Estimates, from a fitted model

compound | ML-estimated a-axis lattice constant [ångströms]
Tb3BTeO9 [P63], 8.55
Pr3Ni3Sb7 [#176], 5.573
HgSe0.27S0.73 [#216], 6.151
V2.65Mn0.35Si [Pm-3n], 5.842
Cu3Ir7O19 [#176], 5.053
BaGd2 [P63/mmc], 5.715
ZrRu2P2 [#139], 3.871
Rb4ZnCl6 [R-3c], 11.58